# Output of a DFT surrogate for possibly hypothetical materials (not first-principles results)

ML-r²SCAN run on Ba2PoF8 (Imm2) finished: CBM effective mass = 2.72 m_0
ML-HSE06 run on Na3ScTe3 (R-3, no. 148) finished: estimated band gap = 2.29 eV
ML-r²SCAN run on ZrTiMoN4 (P2/m) finished: bulk elastic modulus = 258 GPa
ML-r2SCAN with HSE06 band edges run on MgAu2SnS4 (P-4), F on S's site, in the growth that favours it most (remark: further charges may be stable) finished: formation energy with the Fermi level at midgap = 2.05 eV